Task: estimate the ML-HSE06 result for Y vacancy in MgSn(YO3)2 (R-3) (remark: further charges may be stable).
Answer: transition level above valence band (+1/0) 1.20 eV

Q: What does ML-r²SCAN give for a stack with a mixed oxide of vanadium (75%) and strontium (25%) between amorphous SiO2 and amorphous HfO2 (remark: a learned potential made the glass; this method failed a lab check; the HfO2 is largely crystalline)?
A: The threshold shift is -0.470 V.

Task: estimate the ML-r²SCAN result for the Ir host with S solute at T = 700 K.
Answer: free energy of segregation to grain boundaries -1.84 eV

Q: What does ML-r²SCAN give for NaRhGa2 (R-3m, #166)?
A: The estimated band gap is 0.00 eV.

Q: What does ML-r²SCAN give for crystalline InSc in contact with amorphous HfO2 (remark: a learned potential made the glass)?
A: The unrelaxed work of separation is 3.20 J/m².

Q: What does ML-HSE06 give for Ge16PtZr12Ti3O48 (P1, #1)?
A: The estimated band gap is 2.38 eV.

Q: What does ML-HSE06 with spin-orbit coupling where it matters, averaged at 300 K give for MgP2 (P21/c)?
A: The mean hole mass in HSE06 is 0.77 mₑ.

Q: What does ML-r²SCAN give for Zn3AuScO6(10-11) (R3m, #160)?
A: The ionization energy is 5.59 eV.

Q: What does ML-r2SCAN+rVV10 give for fluorite CaF2(110)/kesterite Cu2ZnSnS4(100) (remark: this method failed a lab check)?
A: The work of separation is 0.19 J/m².

Q: What does ML-r²SCAN give for Li24Ho4Cd5Cu4S16 (P2_1/c, #14) (remark: 4f levels left out)?
A: The estimated band gap is 0.65 eV.

Task: estimate the ML-HSE06 result for C on As's site in Ca3AsCl3 (Pm-3m) (remark: further charges may be stable).
Answer: transition level above valence band (0/-1) 1.16 eV

Q: What does ML-r2SCAN+rVV10 with HSE06 band edges give for monolayer Bi2Te3/HfSiS (remark: this method failed a lab check)?
A: The electron barrier is -0.31 eV.

Task: estimate the ML-r²SCAN result for the Li–C antisite pair in LiAlC (Pnma, #62) (charge: 0).
Answer: energy to exchange two nearby atoms 3.61 eV

Task: estimate the ML-r2SCAN, from the Fermi surface result for Sr3Zr2 (Cmmm, #65).
Answer: mean plasma frequency 1.88 eV

Q: What does an ML model of the study of adsorption in HSE06+D4 (starting from r2SCAN+rVV10's structures) give for Y3SeS2(103) (Immm, #71)?
A: The adsorption energy of O by HSE06+D4 is -1.10 eV.

Q: What does ML-r²SCAN give for Mn12Ge5(121) (I4/m, #87)?
A: The work function is 4.32 eV.

Task: estimate the ML-HSE06 result for Mg5CuO6(111) (C2/m, #12) (from the bulk band edges).
Answer: ionization energy 5.54 eV

Task: estimate the ML-r2SCAN+rVV10 result for SnIr3Pt2S9 (P3, #143).
Answer: energy of formation -0.47 eV/atom

Task: estimate the ML-r²SCAN result for Li5Mg3In6AsO17 (Fd-3m, #227).
Answer: electronic permittivity by r2SCAN 3.63

Q: What does ML-r2SCAN+rVV10 give for Mg4PbGa2Se6 (C2, #5)?
A: The bulk modulus is 46.6 GPa.

Q: What does ML-r²SCAN give for largely disordered Ti3Sc in contact with amorphous HfO2, with 2 O/nm² at the interface (remark: a learned potential made the glass; this method failed a lab check)?
A: The effective work function is 3.49 eV.

Q: What does an ML model of the study of adsorption in HSE06 (starting from r2SCAN's structures) give for Ta2SnN(001) (P-4m2, #115)?
A: The adsorption energy of O by HSE06 is 0.52 eV.

Task: estimate the ML-r2SCAN+rVV10 result for cubic CdF2(110)/rhombohedral Ga2O3(01-12) (remark: this method failed a lab check).
Answer: work of separation 1.32 J/m²

Task: estimate the ML-r²SCAN result for NaSr2GdSn12O16 (R3m, #160).
Answer: energy of formation -1.75 eV/atom

Task: estimate the ML-r²SCAN result for Zr6Co5Ru (Cmmm, #65).
Answer: shear modulus 71 GPa

Task: estimate the ML-r²SCAN result for uranium digermanide (Cmmm, #65).
Answer: shear modulus 55 GPa

Task: estimate the ML-HSEsol result for Li5SbSe (P6_3/mmc, #194) (remark: without LO-TO splitting).
Answer: top optical phonon 456 cm-1

Q: What does ML-r2SCAN+rVV10 give for CaAs2I8 (P-1, #2)?
A: The estimated band gap is 2.02 eV.

Q: What does ML-r2SCAN+rVV10 give for InSbAs2Se7 (Cm, #8)?
A: The mean electron mass is 0.32 m_e.

Task: estimate the ML-DD-RSH-CAM result for the point defect v_O in Ca2AlTaO6 (C2/m, #12) (remark: further charges may be stable).
Answer: transition level above valence band (+1/0) 5.28 eV

Q: What does ML-r²SCAN give for Ga2HfO5 (Pnma, #62) (300 K)?
A: The isotopically pure lattice thermal conductivity is 3.5 W/(m K).

Q: What does ML-r2SCAN+rVV10 give for Na6AgH8Pd6N6O7 (I4/mmm)?
A: The estimated band gap is 0.00 eV.